Formula, Theory, Remark, Formation energy [eV/atom]
amorphous S0.46Ga0.42Sb0.12, ML-r2SCAN+D3, a learned potential made the glass, -0.54
amorphous Si52Al30Ta9Sc9 oxynitride with 6% N, ML-r²SCAN, a learned potential made the glass, -2.90